| formula | functional | remark | effective work function (EWF) [eV] |
|---|---|---|---|
| crystalline TaMoN2 on amorphous ZrO2 with 2 O/nm² between them | ML-r2SCAN meta-GGA | a learned potential made the glass; this method failed a lab check | 3.98 |
| VTa/a-ZrO₂ | ML-r2SCAN meta-GGA | a learned potential made the glass; this method failed a lab check | 3.90 |